Surrogate-model predictions

Calculations on Pnma ZrPtGe(100) on Immm V3B4(001) with surrogate r²SCAN+rVV10 yield a work of separation of 4.11 J/m².
Calculations on P213 PdGa(100) on P42/mnm SnO2(100) with surrogate r²SCAN+rVV10 (remark: this method failed a lab check: work of separation) yield a work of separation of 1.33 J/m².